Learned estimates of DFT results for known or invented materials (not simulated directly).

When amorphous SiO2/HfO2 with a mixed-oxide dipole layer (75% P, 25% Eu) is calculated with ML-r²SCAN (remark: a learned potential made the glass; this method failed a lab check; the HfO2 is largely crystalline), the threshold shift is -0.468 V. When amorphous SiO2/HfO2 with a mixed-oxide dipole layer (75% Eu, 25% Y) is calculated with ML-r²SCAN (remark: a learned potential made the glass; this method failed a lab check; the HfO2 is largely crystalline), the threshold shift is -0.404 V.